MoV2C (P21/m)
functional: ML-r²SCAN
E_coh: 5.95 eV/atom

U3RhRu2Al3 (P-62m)
functional: ML-r²SCAN
E_coh: 5.63 eV/atom

Ru3Si (I4/mmm, No. 139)
functional: ML-r²SCAN
E_coh: 6.07 eV/atom

RuCo2Ca6C30 (I4/mcm, No. 140)
functional: ML-r²SCAN
E_coh: 6.54 eV/atom

Mn18AlV3Cr2 (Pmmm)
functional: ML-r²SCAN
E_coh: 3.47 eV/atom

Hf6BN2 (C2/m, No. 12)
functional: ML-r2SCAN+rVV10
E_coh: 7.32 eV/atom

ZrV3N4 (P2/c, No. 13)
functional: ML-r²SCAN
E_coh: 6.25 eV/atom

In2MoN4 (R-3)
functional: ML-r2SCAN+rVV10
E_coh: 4.57 eV/atom

Ag2InTl3PuBr13 (P1, No. 1)
functional: ML-r2SCAN+rVV10
E_coh: 2.88 eV/atom

Pt2RuCoMg8 (P2/m, No. 10)
functional: ML-r²SCAN
E_coh: 3.32 eV/atom

Mg12Bi4N3Se (Im-3m)
functional: ML-r2SCAN+rVV10
E_coh: 3.10 eV/atom

Sr4Ca10Ge7 (P42/mnm)
functional: ML-r²SCAN
E_coh: 3.31 eV/atom

V2NiS4 (Fd-3m, No. 227)
functional: ML-r²SCAN
E_coh: 4.70 eV/atom

Ni2MgBa (Pmma, No. 51)
functional: ML-r²SCAN
E_coh: 3.28 eV/atom

CPdBi (Pnma, No. 62)
functional: ML-r²SCAN
E_coh: 4.59 eV/atom

Sc2Ni6W14O41 (P3m1)
functional: ML-r²SCAN
E_coh: 6.34 eV/atom

Cu5Rh3 (Pma2, No. 28)
functional: ML-r²SCAN
E_coh: 4.45 eV/atom

Pd3NbSr2Sb4 (P-4m2, No. 115)
functional: ML-r²SCAN
E_coh: 3.98 eV/atom

GaAc2N3 (P2_1/c, No. 14)
functional: ML-r2SCAN+rVV10
E_coh: 5.35 eV/atom

TbAsTe (P4/nmm, No. 129)
functional: ML-r²SCAN
E_coh: 4.42 eV/atom

BaZr3Si (I4mm)
functional: ML-r²SCAN
E_coh: 5.00 eV/atom

In2Ru2Pd (P6_3/mmc, No. 194)
functional: ML-r²SCAN
E_coh: 4.36 eV/atom

In3Pt4Sr2Ge (P-4m2, No. 115)
functional: ML-r²SCAN
E_coh: 4.51 eV/atom

Zn2CdHg5S8 (Pmm2, No. 25)
functional: ML-r²SCAN
E_coh: 2.33 eV/atom